Neural-network predictions for possibly hypothetical materials (not first-principles results).

We ran ML-HSE06, on the structure from r²SCAN+U on Gd16O21 (R3) and found that its electronic dielectric constant is 5.08.

We ran ML-r²SCAN+U and PBEsol+U on FeAl2O4 (#141) and found that its electronic dielectric constant is 3.65.

When Zn2Cd6SeS3O4 (#2) is calculated with ML-HSE06, the electronic dielectric constant is 5.16.

When YAu2SiAsS3 (#1) is calculated with ML-r²SCAN and r²SCAN+rVV10, the electronic dielectric constant is 8.4.

We ran ML-r2SCAN on Rb6HgS4 (P63mc) and found that its electronic dielectric constant is 3.63.

When BaAs6O11 (#63) is calculated with ML-HSE06, the electronic dielectric constant is 3.47.

We ran ML-r2SCAN on PaPd3F17 (#43) and found that its electronic dielectric constant is 3.23.

We ran ML-HSE06 on LaNbO4 (Cmc21) and found that its electronic dielectric constant is 4.62.

When Mg2Zn4SnAsPI8 (P-1) is calculated with ML-HSE06, the electronic dielectric constant is 5.15.

When Ag3VO3S (R3m) is calculated with ML-r²SCAN and r²SCAN+rVV10, the electronic dielectric constant is 5.83.

When BeAl2ZnB2O8 (#164) is calculated with ML-r2SCAN, the electronic dielectric constant is 3.07.

When MgSc2Ga2S7 (Pnma) is calculated with ML-r2SCAN, the electronic dielectric constant is 5.65.

When Ba7Ir4O19 (#2) is calculated with ML-r²SCAN and HSE06, the electronic dielectric constant is 5.20.

When ordered Ti2Sn3.5Ge3.5O18 (#65) is calculated with ML-r2SCAN, the electronic dielectric constant is 4.61.

We ran ML-r2SCAN on C9H7NOS2 (P21/c) and found that its electronic dielectric constant is 3.38.

When GeSi4As6 (#216) is calculated with ML-r2SCAN, the r2SCAN electronic dielectric constant is 13.1.

When ordered Li2Se0.5S2.5 (#15) is calculated with ML-r2SCAN, the electronic dielectric constant is 6.67.

When Sr3Nb6F20 (#164) is calculated with ML-r²SCANh, the electronic dielectric constant is 2.73.

We ran ML-r²SCAN+U+rVV10 and HSE06 on VO(SO3)·H2O (#2) and found that its electronic dielectric constant is 2.94.

We ran ML-r2SCAN on Ba2GaTaO6 (Fm-3m) and found that its r2SCAN electronic dielectric constant is 4.49.

We ran ML-r²SCAN and r²SCAN+rVV10 on LiAlBr4 (#14) and found that its electronic dielectric constant is 3.00.

We ran ML-r²SCAN+U and PBEsol+U on Mn2Te3O8 (#15) and found that its electronic dielectric constant is 4.47.

We ran ML-r2SCAN on CdNiSnO4 (#74) and found that its electronic dielectric constant is 4.48.

When Y3AgSiS7 (#173) is calculated with ML-r2SCAN, the electronic dielectric constant is 6.79.